Estimates, from a fitted model

Columns: ML-estimated volume per atom [Å³]; ML-estimated thermal conductivity λ [W/m·K]; ML-estimated nanoindentation hardness [GPa]; ML-estimated formation energy [eV/atom]; ML-estimated Debye temperature Θ_D [kelvins]
Mn8GeMo2O16 is 12.02 2.27 6.1 -2.06 431
C14H8Cd3N10O6 (#2) is 11.72 1.98 2.06 -0.20 260
Rb2AgBr3 is 35.0 0.53 0.237 -1.53 136
NaClF4 is 14.75 1.08 0.63 -1.46 228
NaNiGeH is 14.57 16.7 2.74 -0.24 320
La2.4Nd0.6AlN is 25.6 15.0 3.73 -0.88 266
H4PbBr4SO4 is 18.26 0.67 0.71 -0.94 159
CsRb2Ba3Se3O9F9 (#14) is 17.82 0.85 1.43 -2.40 229